Estimated by a model fitted to DFT

| formula | symmetry | case | theory | remark | result |
|---|---|---|---|---|---|
| bixbyite In2O3 | - | La_In substitution next to Si replacing an In atom | surrogate HSE06 | - | reaction energy gain for La_In(0) + Si_In(+1) → La_In–Si_In(+1) 0.39 eV |
| CdTe | - | +1 state of interstitially diffusing Br, zinc-blende | estimated r2SCAN | - | migration energy 0.56 eV |
| LaAlO3 | R-3c | +1 state of Co_i, rhombohedral | ML-estimated r2SCAN | - | energy barrier for diffusion (excluding formation) 2.2 eV |
| wurtzite BeO | P63mc | B_Be-Re_Be pair | ML-estimated HSE06 | shallow levels aren't counted | 0/-1 ionization level above the VBM 7.23 eV |
| β-Si3N4 | - | Cr_i-H_i pair | ML-estimated HSE06 | - | charge-neutral pair binding energy 2.7 eV |
| corundum (Al2O3) | - | La on Al's site next to Sn on Al's site | ML-estimated HSE06 | - | complex binding energy, La_Al(0) + Sn_Al(-1) → La_Al–Sn_Al(-1) 0.36 eV |
| diamond (C) | - | N atom occupying a C site paired with a F interstitial | surrogate HSE06 | - | binding energy at E_F = the valence band's top 2.24 eV |
| HfO2 | Pca21 | nearest-neighbour configuration of S substituting for O and Re at a site normally held by Hf | ML-HSE06 | shallow levels aren't counted | 0/-1 level relative to the VBM 4.41 eV |